Machine-learning estimates, not calculations

Calculations on one O atom in an interstitial position directly beside Zn occupying one Al site in α-Al2O3 with estimated HSE06 (remark: shallow levels aren't counted) yield a E(+1/0) − E_VBM of 0.84 eV. With ML-estimated HSE06, we obtain for La on Zr's site next to W on Zr's site in monoclinic ZrO2 (remark: shallow levels aren't counted) a +1/0 charge-state transition energy above the VBM of 3.17 eV.